Estimates, from a fitted model

Columns: ML-estimated characteristic Debye temperature [K]; ML-estimated volume per atom [Å³]
GaHoSb2 (C2221, #20) | 235 25.2
Ca0.39Sr0.61Pd3P | 227 17.32
Cr2GdSiC | 444 14.26
Ni3PtBa | 246 17.12
Lu0.92Ce0.08Fe2 | 301 15.94
Eu2Cd2P3 | 256 24.1
Si0.0978Ge0.5542Pd2.048Au1.3 | 204 15.40
Pb0.01Ar0.99 | 88.5 39.3
NaGe2As2 | 245 23.4
SiAgS2 | 242 20.7
Hf2Ni0.4Fe0.6 | 210 18.24
Ga16Ta6Ge7 | 298 17.99
YAlPt | 245 19.41
Rh3Cr2Se2 | 282 15.45
Ce2Te | 181 31.8
Pd3In | 270 15.71